Estimated by a model fitted to DFT

* Pnma GeS(100) on P63/mmc MoSe2(0001): ML-estimated r2SCAN+rVV10 ideal work of separation 0.36 J m⁻²
* cubic Pd$_3$Sn(100) on tetragonal CaO$_2$(001): ML-estimated r2SCAN+rVV10 (remark: this method failed a lab check: work of separation) ideal work of separation 1.27 J m⁻²
* orthorhombic Cu$_3$Sn(001) on L12 VIr$_3$(100): ML-estimated r2SCAN+rVV10 ideal work of separation 3.92 J m⁻²
* orthorhombic ZrTe$_5$(010) on B2 HoRh(111): ML-estimated r2SCAN+rVV10 ideal work of separation 1.9 J m⁻²
* niobium monoxide-structured NbO(110)/Ce(111) interface: ML-estimated r2SCAN+rVV10 (remark: this method has passed no lab check, and failed one on pairs that react) ideal work of separation 3.15 J m⁻²
* Fm-3m HfN(100) on I4/mmm Gd2BiO2(103): ML-estimated r2SCAN+rVV10 ideal work of separation 1.83 J m⁻²
* L12 VIr$_3$(110) on cubic RuGe(110): ML-estimated r2SCAN+rVV10 (remark: this method failed a lab check: work of separation) ideal work of separation 4.37 J m⁻²
* cubic ErSb(100) on L10 NbIr(101): ML-estimated r2SCAN+rVV10 ideal work of separation 2.44 J m⁻²
* orthorhombic CoB(001) on cubic Sc$_3$InN(100): ML-estimated r2SCAN+rVV10 ideal work of separation 3.87 J m⁻²
* hcp Lu(0001) on CaFe2O4-type SrY$_2$O$_4$(100): ML-estimated r2SCAN+rVV10 (remark: this method failed a lab check: work of separation) ideal work of separation 1.75 J m⁻²
* P6/mmm YCu5(10-10) on Pm-3m TbHg(100): ML-estimated r2SCAN+rVV10 ideal work of separation 2.69 J m⁻²
* tetragonal FePt(001) on orthorhombic RuB$_2$(110): ML-estimated r2SCAN+rVV10 ideal work of separation 4.6 J m⁻²
* hexagonal Ru(10$\bar{1}$1) on rhombohedral MgTiO$_3$(01$\bar{1}$2): ML-estimated r2SCAN+rVV10 (remark: this method failed a lab check: work of separation) ideal work of separation 1.9 J m⁻²
* Cmcm Pd3Te2(010) on P42/nmc ZrO2(001): ML-estimated r2SCAN+rVV10 (remark: this method failed a lab check: work of separation) ideal work of separation 0.67 J m⁻²
* B2 HoRh(110) on tetragonal Mo$_5$Si$_3$(110): ML-estimated r2SCAN+rVV10 ideal work of separation 3.47 J m⁻²
* cubic CoAl(110) on orthorhombic RuSb$_2$(010): ML-estimated r2SCAN+rVV10 (remark: this method failed a lab check: work of separation) ideal work of separation 2.04 J m⁻²
* FeB-structured TiSi(210)/Zr(0001) interface: ML-estimated r2SCAN+rVV10 (remark: this method has passed no lab check, and failed one on pairs that react) ideal work of separation 3.42 J m⁻²
* cubic KMgF$_3$(110) on cubic SrTiO$_3$(100): ML-estimated r2SCAN+rVV10 ideal work of separation 0.96 J m⁻²
* orthorhombic Zr$_3$AlN(001) on tetragonal Nb$_5$Ge$_3$(211): ML-estimated r2SCAN+rVV10 ideal work of separation 3.2 J m⁻²
* I-43d Y2C3(110) on Fddd TiSi2(001): ML-estimated r2SCAN+rVV10 ideal work of separation 2.24 J m⁻²
* N-terminated ε-Fe2N-structured Ta$_2$N(11$\bar{2}$1)/Pt(001) interface: ML-estimated r2SCAN+rVV10 (remark: this method has passed no lab check, and failed one on pairs that react) ideal work of separation 3.3 J m⁻²
* β-Ta$_2$N(0001) on B2 TiRe(111): ML-estimated r2SCAN+rVV10 ideal work of separation 5.63 J m⁻²
* SnSe(100) [Pnma] on cubic BeSe(110): ML-estimated r2SCAN+rVV10 ideal work of separation 0.28 J m⁻²
* Fddd TiSi2(111) on Fm-3m PbSe(111): ML-estimated r2SCAN+rVV10 (remark: this method failed a lab check: work of separation) ideal work of separation 0.67 J m⁻²
* HfO$_2$(001) (tetragonal zirconia type)/Au(111) interface: ML-estimated r2SCAN+rVV10 (remark: this method failed a lab check: a work of adhesion's change between two substrates) ideal work of separation 0.61 J m⁻²
* cubic ZrIr$_3$(111) on tetragonal MnF$_2$(101): ML-estimated r2SCAN+rVV10 (remark: this method failed a lab check: work of separation) ideal work of separation 1.56 J m⁻²
* Pmc21 AlInN2(010) [wurtzite (10-10)] on Pna21 MgGeN2(100): ML-estimated r2SCAN+rVV10 ideal work of separation 3.72 J m⁻²
* orthorhombic Cr$_3$C$_2$(001) on NaCl-type ThGe(100): ML-estimated r2SCAN+rVV10 ideal work of separation 3.15 J m⁻²
* rhombohedral CaSnF$_6$(01$\bar{1}$2) on rocksaline MgMoN$_2$(10$\bar{1}$0): ML-estimated r2SCAN+rVV10 ideal work of separation 1.4 J m⁻²
* cubic Pd$_{16}$S$_7$(110) on tetragonal LaCuOSe(100): ML-estimated r2SCAN+rVV10 (remark: this method failed a lab check: work of separation) ideal work of separation 1.57 J m⁻²
* C49 ZrSi$_2$(021) on tetragonal TaO$_2$(110): ML-estimated r2SCAN+rVV10 ideal work of separation 1.53 J m⁻²
* cubic HfO$_2$(111) on trigonal BaMg$_2$Sb$_2$(10$\bar{1}$1): ML-estimated r2SCAN+rVV10 ideal work of separation 0.69 J m⁻²